Machine-learning estimates, not calculations

crystal, symmetry, case, method, result
α-quartz silicon dioxide, -, Te replacing O next to Cd replacing Si, ML-estimated HSE, "E_bind (EF at the VBM, energy released on pairing) 5.96 eV"
ferroelectric orthorhombic hafnium dioxide, -, Cu in an interstitial position next to Ti replacing Hf, ML-estimated HSE, "E_bind (Ti_Hf× + Cu_i•• → (Ti_Hf-Cu_i)••, energy released on pairing) 0.46 eV"
zinc-blende carborundum, -, vanadium in an interstitial position next to a C-on-Si antisite defect, surrogate HSE, "E_bind (C_Si× + vanadium_i× → (C_Si-vanadium_i)×, energy released on pairing) 1.94 eV"
alpha-Al2O3, R-3c, interstitial H next to interstitial Li, ML-estimated HSE, "E_bind (H_i′ + Li_i• → (H_i-Li_i)×, energy released on pairing) 1.07 eV"